Predictions of a model fitted to DFT for real and hypothetical materials (not calculations)

At the ML-DFT (r2SCAN) level, the (010) face of orthorhombic CaLaY14 (No. 38) shows a work function of 3.06 eV.
According to ML-DFT (r2SCAN), the (221) face of cubic MgTiNb2 (No. 225) has a work function of 3.76 eV.